To the reader: each result here is what a machine-learned model estimates the named functional would give, not a calculation or measurement. Some random noise has been added.

This section concerns Sb on the Ge sublattice at the ScSi/Ge(110) interface (remark: an idealized interface), whose segregation energy in ML-r²SCAN is about -1.1 eV.
Modelling N at a site normally held by Si sitting between the Tl (hcp) film and the SiGe(110) surface (remark: an idealized interface) with ML-r²SCAN, one finds that the interfacial segregation energy (energy at the preferred interface site, taking the semiconductor interior as zero) is about -1.8 eV.
Modelling interstitial Au held at a vacant site bordered by one Sn in substitutional positions in diamond-cubic Ge with ML-HSE06, one finds that the neutral-interstitial binding energy is 4.0 eV.
We report the ML-r2SCAN+rVV10 relaxed work of separation (impurity left on the energetically preferred surface) for a film of Cu3Au(111) on IrO2(101) with H at a coverage of 0.19 ML at the interface (remark: this method has passed no lab check, and failed one on pairs that react) as 1.9 J/m^2.
[ML-HSE06] The binding energy (positive if they attract) (between neutral defects) for the Cr–Pd complex (Cr_Ge–Pdᵢ) in zincblende Si₀.₅Ge₀.₅ (chemically ordered alloy) is 1.4 eV.
For the nearest-neighbour pair of Al substituting for Mo and one Ni atom adsorbed on the sheet in monolayer MoS2, the pair dissociation energy (energy needed to split the neutral pair into isolated neutral defects) at the ML-HSE06 level of theory is 2.5 eV.
Going by ML-r²SCAN, the relaxed work of separation (cost per unit area of detaching the film, with the impurity on the more favourable face) for a film of Au(111) on Re-ended ReB2(0001) with 1.2e15 F atoms per square centimetre at the interface (remark: not checked against measurements) should be about 0.1 J/m^2.
Method: ML-HSE06; property: E_b (> 0 is attractive) for neutral pair from neutral constituents; structure: Pt on Ge's site next to Pt on Ge's site in diamond-cubic Ge (Fd-3m); value: 0.28 eV.
Within the ML-HSE06 approximation, the binding energy of the complex (positive = bound) for neutral pair from neutral constituents for Cl(O)-Ru(i) in zircon-type HfSiO4 takes the value about 0.26 eV.
Modelling C_O–Ge_Sr in antiferrodistortive STO with ML-HSE06, one finds that the pair binding energy (energy cost of separating the pair) for neutral defects is 3.4 eV.
For the relaxed film-substrate work of separation for TiAl(101) on CaF2(111) with a sheet density of 1.2e15 Mn atoms per cm² between them (remark: not checked against measurements), the ML-r²SCAN value is 0.7 J/m^2.
Using ML-r²SCAN, we find that the dopant segregation energy for the Cr/Si(001) interface with one Cl atom in an interstitial position (remark: an idealized interface) is about -1.7 eV.
[ML-r2SCAN+rVV10] The film-substrate work of separation (including relaxation, with the impurity remaining on the surface where it is more stable) for an overlayer of Co(0001) on Ta2O5(100) with 7.5 S atoms per square nanometre at the buried interface (remark: this method failed a lab check: a work of adhesion's change between two substrates) is 0.51 J/m^2.
